Machine-learning estimates, not calculations

4H-SiC (P63mc), In on Si's site next to interstitial N | estimated HSE06 | complex binding energy (positive = bound) for (In_Si–N_i)²⁻ from In_Si⁻ + N_i⁻: -0.5 eV